Estimates, from a fitted model

# ML-estimated static relative permittivity
Ir$_{10}$Bi$_{4}$N$_{6}$O$_{17}$ 19.8
La1.2Fe0.8NiO4.15 21.9
BeFeSiO4(OH) 9.5
B$_{2}$Ca$_{6}$Fe$_{9}$O$_{27}$Y$_{3}$ 21.5
TiCl$_{14}$ 4.41
TaCsN$_{2}$ 15.7
Sr$_{0.4}$Ba$_{1.6}$DyNbCe$_{0.018}$O$_{6.04}$ 39.4
BiTiO$_{3}$ 186